Surrogate-model predictions

* Ni3Si(110) [Pm-3m] deposited on SiC(110) [F-43m]: ML-predicted r2SCAN+rVV10 (remark: this method failed a lab check: work of separation) work of separation 3.94 J m-2
* MoO2(101) [P4_2/mnm] deposited on NbN(10-10) [P-6m2]: ML-predicted r2SCAN+rVV10 work of separation 2.19 J m-2